Estimates for ideal, clean interfaces

P4/mmm FePd(001) on I4/mcm AgAuF4(110) / estimated r²SCAN+rVV10 (remark: this method failed a lab check: work of separation) / ideal work of separation 3 J/m2
CuBSe2 (110)/ZrCl2 (0001) / estimated r²SCAN+rVV10 / ideal work of separation 0.22 J/m2
CuAu (110)/GaAs (100) / estimated r²SCAN+rVV10 (remark: this method failed a lab check: work of separation) / ideal work of separation 1.65 J/m2
Na3AgO2 (110)/ZnTe (100) / estimated r²SCAN+rVV10 / ideal work of separation 0.96 J/m2